formula; space group; case; method; remark; transition level above valence band (0/-1) [eV]
monoclinic Ge7N8; #8; germanium vacancy; ML-HSE06 hybrid DFT; further charges may be stable; 1.2
CuNiSbS3; P212121; Ni on Sb's site; ML-r2SCAN with HSE06 band edges; further charges may be stable; 0.7
monoclinic BiXeF7; #14; interstitial fluorine; ML-HSE06 hybrid DFT; further charges may be stable; 2.0
tetragonal ordered Mg0.25Zn0.75S; #121; lithium incorporated on the zinc sublattice; ML-r2SCAN with HSE06 band edges; further charges may be stable; 0.5
orthorhombic Li2MgBr4; #65; zinc incorporated on the lithium sublattice; ML-HSE06 hybrid DFT; further charges may be stable; 4.4
monoclinic CaLuGa3S7; #4; nitrogen incorporated on the sulfur sublattice; ML-DD-RSH-CAM; further charges may be stable; 0.9
alpha-Li5AlO4; -; nitrogen incorporated on the oxygen sublattice; ML-r2SCAN with HSE06 band edges; further charges may be stable; 3.4
hexagonal WO2; #194; titanium incorporated on the tungsten sublattice; ML-HSE06 hybrid DFT; further charges may be stable; 0.5
monoclinic Pa2O5; #8; rhenium incorporated on the protactinium sublattice; ML-HSE06 hybrid DFT; further charges may be stable; 3.3
Ba2Mg2ScBiO7; Pc; Bi vacancy; ML-r2SCAN with HSE06 band edges; further charges may be stable; 0.9
tetragonal ZnGa2O4; #91; zinc on the gallium site; ML-r2SCAN with HSE06 band edges; further charges may be stable; 1.2
hexagonal K6Na3GaSb4; #194; rhenium incorporated on the antimony sublattice; ML-DD-RSH-CAM; further charges may be stable; 1.6
tetragonal MgAs4; #92; interstitial magnesium; ML-HSE06 hybrid DFT; further charges may be stable; 1.6
rhombohedral NaNbO3; #148; hydrogen at an interstitial site; ML-DD-RSH-CAM; further charges may be stable; 5.9
monoclinic Pt2GaSe5F; #11; gallium vacancy; ML-HSE06 hybrid DFT; further charges may be stable; 0.4
orthorhombic BaSc2Te4; #62; potassium incorporated on the barium sublattice; ML-DD-RSH-CAM; further charges may be stable; 0.0
monoclinic C4H5AgN2; #14; hydrogen vacancy; ML-HSE06 hybrid DFT; further charges may be stable; 3.2
monoclinic PdSeO3; #12; carbon incorporated on the oxygen sublattice; ML-DD-RSH-CAM; further charges may be stable; 2.3
rhombohedral Ba2AlRuO6; #166; oxygen vacancy; ML-HSE06 hybrid DFT; further charges may be stable; 2.2
tetragonal BeZnS2; #115; sulfur vacancy; ML-r2SCAN with HSE06 band edges; further charges may be stable; 3.2
orthorhombic ordered Y2Mg0.75Hg0.25Se4; #62; phosphorus incorporated on the selenium sublattice; ML-r2SCAN+rVV10 with HSE06 band edges; further charges may be stable; 0.6
Mg2P2Se6; R-3; C on Se's site; ML-DD-RSH-CAM; further charges may be stable; 1.6
K3BAs2; C2/c; Mo on As's site; ML-r2SCAN+rVV10 with HSE06 band edges; further charges may be stable; 1.6
Ga2SbAs; P-4m2; C on As's site; ML-r2SCAN+rVV10 with HSE06 band edges; further charges may be stable; 0.0